Surrogate-model predictions

Q: What does ML-r2SCAN+rVV10 give for a film of Sn(100) on anti-CdI2-structured Ta₂C(0001) (remark: this method has passed no lab check, and failed one on pairs that react)?
A: The ideal work of separation (W_sep) is 3.23 J/m2.

Q: What does ML-r2SCAN+rVV10 give for MgSe(100) with a cubic La(111) overlayer (remark: this method failed a lab check: work of separation)?
A: The separation work is 1.17 J/m2.

Q: What does ML-r2SCAN+rVV10 give for NaTmS₂(0001) with a TaO₂(110) overlayer (remark: this method failed a lab check: work of separation)?
A: The separation work is 0.5 J/m2.

Q: What does ML-r2SCAN+rVV10 give for a film of Ga(010) on CuAl2-structured Ta₂B(101) (remark: this method has passed no lab check, and failed one on pairs that react)?
A: The ideal work of separation (W_sep) is 3.77 J/m2.

Q: What does ML-r2SCAN+rVV10 give for LaCuOS(102) with a MnAl(001) overlayer (remark: this method failed a lab check: work of separation)?
A: The separation work is 1.79 J/m2.

Task: estimate the ML-r2SCAN+rVV10 result for LuN(100) with a V₃Si(100) overlayer (remark: this method failed a lab check: work of separation).
Answer: separation work 2.59 J/m2

Q: What does ML-r2SCAN+rVV10 give for NbSi₂(101̄1) with a MnIr(110) overlayer?
A: The separation work is 3.99 J/m2.

Task: estimate the ML-r2SCAN+rVV10 result for a film of Sc(0001) on lithiophosphate-structured Li₃PO₄(010) (remark: this method failed a lab check: a work of adhesion's change between two substrates).
Answer: ideal work of separation (W_sep) 0.9 J/m2